BaUO3(IrO3) (F-43m) by ML-r2SCAN shifted to the HSE06 gap => α$_{direct}$ at λ = 589 nm 2.9 per μm
potassium silver yttrium chloride KAg$_{2}$YCl$_{6}$ (R3, rhombohedral) by ML-r2SCAN+rVV10 shifted to the HSE06 gap => α$_{direct}$ at λ = 589 nm 0.0 per μm
copper yttrium selenide CuY$_{5}$Se$_{8}$ (C2, monoclinic) by ML-r2SCAN shifted to the HSE06 gap => α$_{direct}$ at λ = 589 nm 0.1 per μm
LuH$_{2}$At (R$\bar{3}$m, rhombohedral) by ML-r2SCAN+rVV10 shifted to the HSE06 gap => α$_{direct}$ at λ = 589 nm 0.0 per μm
gadolinium gallium antimonide Gd$_{3}$Ga$_{3}$Sb$_{4}$ (I$\bar{4}$3d, cubic) by ML-r2SCAN+rVV10 shifted to the HSE06 gap => α$_{direct}$ at λ = 589 nm 60.3 per μm
Mn(CO3)(SeO4) (P21/m) by ML-r2SCAN+U+rVV10 shifted to the HSE06 gap => α$_{direct}$ at λ = 589 nm 0.0 per μm
AgLaBaTeSe$_{2}$ (Pnma, orthorhombic) by ML-r2SCAN+rVV10 shifted to the HSE06 gap => α$_{direct}$ at λ = 589 nm 0.2 per μm
Al3As4WS14 (P-1) by ML-r2SCAN+rVV10 shifted to the HSE06 gap => α$_{direct}$ at λ = 589 nm 3.4 per μm
rubidium neptunium fluoride Rb$_{3}$NpF$_{6}$ (P2$_{1}$/c, monoclinic) by ML-r2SCAN+rVV10 shifted to the HSE06 gap => α$_{direct}$ at λ = 589 nm 0.0 per μm
sodium lanthanum bromide NaLaBr$_{4}$ (P2/c, monoclinic) by ML-r2SCAN+rVV10 shifted to the HSE06 gap => α$_{direct}$ at λ = 589 nm 0.0 per μm
lithium iridium oxide Li$_{4}$IrO$_{5}$ (P$\bar{1}$, triclinic) by ML-r2SCAN shifted to the HSE06 gap => α$_{direct}$ at λ = 589 nm 0.1 per μm
KSeI2 (P-1) by ML-r2SCAN+rVV10 shifted to the HSE06 gap => α$_{direct}$ at λ = 589 nm 0.0 per μm